Crystal; Symmetry; Theory; Room-temperature resistivity [micro-ohm cm]
TaAlIr2Pt3; Cmcm, orthorhombic; ML-r2SCAN meta-GGA; 27.9
Zn4PbBi3; P3m1; ML-r2SCAN meta-GGA; 71
VCoNiRh; Pmmm, orthorhombic; ML-r2SCAN meta-GGA; 13.1
Sc3B3N; Cmcm; ML-PBEsol+SOC; 41.0
Cr3Rh4; C2/m, monoclinic; ML-r2SCAN meta-GGA; 49
EuAu2Si2; Imm2; ML-r2SCAN meta-GGA; 27.3
Y3Zr2Sc3Ir8; I4/mmm; ML-r2SCAN meta-GGA; 7.4
Nb5CoNi6B8; P4/mmm, tetragonal; ML-r2SCAN meta-GGA; 35.3
La3ZrCoGe2; P-3m1; ML-PBEsol+SOC; 129
NbCoB; Cmcm, orthorhombic; ML-r2SCAN meta-GGA; 34.1
ordered Ti0.5Hf0.5N; I4_1/amd, tetragonal; ML-r2SCAN meta-GGA; 22.9
Ta4AlVGeH2; Cm, monoclinic; ML-r2SCAN meta-GGA; 40.4